Estimates, from a fitted model

For each compound: ML-estimated heat of formation [eV atom⁻¹]; ML-estimated CTE [×10⁻⁶ K⁻¹]
Cu₂Nb is -0.03 11
Sm₀.₂₈Nd₀.₇₂CoO₂.₉₈₂ is -2.59 10
Ag3Si5 is 0.09 12
Nb₁₁.₀₇Ni₁.₉₃ is -0.06 7.9
KGdI₄ is -1.61 28
Si₂Pt is -0.44 10
HgSe₁.₂₂₃₆S₀.₁₀₆₄ is -0.19 13
BaLiYH₆ is -0.61 17
VCuH₃O₅ (P1̄, #2) is -1.46 13
BaSrP₂O₇ is -3.13 14
Fe₄Se₆O₂ is -0.57 11
VAl is -0.26 11
Na2Sb2N2Cl4O17 is -0.57 34
YIn4 is -0.39 19
Pr(LiO)₃ is -2.70 18
CeClN is -2.25 14
NaBrF₄ is -1.63 42
Y₃Fe₃Mo₂O₁₅ is -2.57 6.4
Cs₂Ru₂O₄ is -1.33 17
InAsO₄ is -1.69 6.2
Cu₃Se₄F is -0.40 15
AsO is -1.04 34
Zr5Y is -0.06 6.9
Cs₂KScBr₆ is -2.10 32
K₂SnI₆ is -0.97 38
K4Co2PbI2Br8 is -1.28 31
VSi (Fm3̄m, #225) is -0.51 10
NiZr4N6 is -1.51 9
TbO₁₂ (Fm3̄m, #225) is -0.42 25
YSc₂ is -0.13 10
Sb0.03Pt0.97 is 0.01 9
Cs₃LaMo₃O₁₂ is -2.43 19